ML-DFT (r2SCAN) predicts that PbSi on top of amorphous ZrO2 (remark: a learned potential made the glass) has a W_sep (unrelaxed) of 0.60 J/m2.
ML-DFT (r2SCAN) gives CrMo on top of amorphous Al2O3 (remark: a learned potential made the glass) a W_sep (unrelaxed) of 2.37 J/m2.
ML-DFT (r2SCAN) gives Nb3Y on amorphous HfO2 (remark: a learned potential made the glass) a W_sep (unrelaxed) of 3.32 J/m2.
ML-DFT (r2SCAN) gives Ag3Ru on amorphous HfO2 (remark: a learned potential made the glass) a W_sep (unrelaxed) of 0.60 J/m2.